# Neural-network predictions for materials that may not exist

Li11HfSb5 in #12; ML-r2SCAN; static dielectric constant: 17.2
Sr3Sc2Ag2Se3S6 in #76; ML-r2SCAN; static dielectric constant: 17.5
Li2ZnSnS4 in #82; ML-r2SCAN and r2SCAN+rVV10; static dielectric constant: 7.5
Gd8Ta8MnSn7O48 in P1; ML-r2SCAN, with HSE06's ε∞; static dielectric constant: 21.4
V3As2O9 in #5; ML-r2SCAN+U, with HSE06's ε∞; static dielectric constant: 9.5
MgAsF6 in C2/m; ML-r2SCAN and HSE06; static dielectric constant: 5.94
Cs3RbGaAg3Te5 in #162; ML-r2SCAN; static dielectric constant: 9.9
MgB2O4 in #56; ML-r2SCAN; static dielectric constant: 8.3
Sr3GeAs4 in #62; ML-r2SCAN+rVV10 and PBEsol+U; static dielectric constant: 19.1
Na2Zn(SO4)2 in #15; ML-r2SCAN; static dielectric constant: 8.0
Na2Cd2Si2O7 in #40; ML-r2SCAN; static dielectric constant: 8.0
KInOS in I212121; ML-HSE06; static dielectric constant: 8.3
SrB2O4 in #14; ML-r2SCAN and r2SCAN+rVV10; static dielectric constant: 8.4
AgCuSb2S4 in #26; ML-r2SCANh; static dielectric constant: 24.0
MoO2Cl2·H2O in #31; ML-r2SCANh; static dielectric constant: 6.35
MgC12N4H8Se2F2 in #2; ML-r2SCAN+rVV10 and HSE06; static dielectric constant: 4.05